Task: estimate the ML-DFT-r2SCAN result for a (131)-oriented surface of monoclinic Y10Si3Se7 (C2/m).
Answer: surface energy 0.67 J/m2

Q: What does ML-DFT-r2SCAN give for a (001)-oriented surface of tetragonal YMg4Si4 (I41/acd)?
A: The surface energy is 0.86 J/m2.